Surrogate-model predictions

{"compound": "hexagonal WN(10-12) on top of perovskite Ti₃AlN(110)", "method": "ML-estimated r²SCAN+rVV10", "interfacial work of separation [J/m2]": 5.31}
{"compound": "Fd-3m LiZn(111) on Pm-3n Nb3Pt(111)", "method": "ML-estimated r²SCAN+rVV10", "interfacial work of separation [J/m2]": 2.98}
{"compound": "tetragonal MnF₂(100) on top of monoclinic Ba₃P₁₄(010)", "method": "ML-estimated r²SCAN+rVV10", "interfacial work of separation [J/m2]": 0.47}
{"compound": "hexagonal AuSn(0001) on top of rhombohedral RbNdSe₂(0001)", "method": "ML-estimated r²SCAN+rVV10", "remark": "this method failed a lab check: work of separation", "interfacial work of separation [J/m2]": 0.69}